Provenance: each value below was estimated by a machine-learned model emulating the named method, and none was calculated or measured. Some random noise has been added.

ML-predicted HSE06 puts the pair binding strength (energy by which the neutral pair lies below its separate neutral constituents) for interstitial Zn directly beside one Re atom in place of a host Si atom in HfSiO4 (I41/amd) at about 4.6 eV.
We consider vanadium at an interstitial site directly beside the Hf interstitial in ZrSiO4 (I41/amd), for which the ML-predicted HSE06 pair binding energy (neutral charge states, negative if unbound) is about 0.3 eV.
For a system consisting of the 1NN complex of Na on the B sublattice with the Mo_B substitutional defect in BAs (F-43m), the ML-predicted HSE06 complex binding energy (sum of the two neutral formation energies minus that of the neutral pair) is 0.68 eV.
Next is a defect pair in bulk hexagonal BN with Hf at a site normally held by B next to Ag at a site normally held by B, where ML-predicted HSE06 puts the pair binding energy (neutral charge states, negative if unbound) at 5.1 eV.
We consider a pair of adjacent defects in bulk 2H-WSe2 comprising the S_Se substitutional defect and the Se vacancy (remark: all defects neutral), for which the ML-predicted HSE06 defect-defect binding energy is about 0.4 eV.
The pair binding energy for an extra Cr atom between lattice sites and an extra N atom between lattice sites in adjacent positions in the GaN lattice (remark: all defects neutral), according to ML-predicted HSE06, is 3.92 eV.
The defect-pair binding energy (all species neutral, positive for attraction) that ML-predicted HSE06 assigns to the defect formed when a single O vacancy captures interstitial Ag in Y2O3 is about 3.1 eV.
For the binding energy (cost of moving the two defects far apart, all species neutral) for the S interstitial adjacent to Te occupying one O site in HfO2 (P21/c), the ML-predicted HSE06 value is 2.2 eV.
For the B monovacancy next to Zn at an interstitial site in bulk hexagonal BN, the defect binding energy (pair and separate parts all uncharged, positive means bound) at the ML-predicted HSE06 level of theory is 9.71 eV.
Density functional theory with ML-predicted HSE06 puts the binding energy (cost of moving the two defects far apart, all species neutral) for the Ag_i defect with a vacant W site as its nearest neighbour in bulk 2H-WS2 at 2.2 eV.
